Estimated by a model fitted to DFT

Within ML-predicted HSE06, a single O interstitial with the Ge-on-Ga substitution as its nearest neighbour in wurtzite GaN is found to have a binding energy (positive if they attract) (between neutral defects) of 0.59 eV.

Within ML-estimated HSE06, the Cl_S-Co_i pair in 2H-WS2 (P63/mmc) is found to have a complex binding energy, Cl_S(+1) + Co_i(+1) → Cl_S–Co_i(+2) of -0.51 eV.

Within estimated HSE06, boron replacing a zirconium atom next to a magnesium atom occupying a hafnium site in Hf0.5Zr0.5O2 in hafnia's polar orthorhombic form, with Hf and Zr in alternate (001) planes is found to have a defect-pair binding energy for B_Zr(0) + Mg_Hf(0) → B_Zr–Mg_Hf(0) of 1.58 eV.

Interstitially diffusing Mn [0] in wurtzite AlN was studied in estimated r2SCAN, where its migration barrier equals 1.18 eV.